Surrogate-model predictions

According to ML-predicted HSE06, the nearest-neighbour pair of Lu at a site normally held by Hf and a vacant O site in polar orthorhombic HfO2 (remark: shallow levels aren't counted) has a position of the +1/0 level above the VBM of 3.94 eV.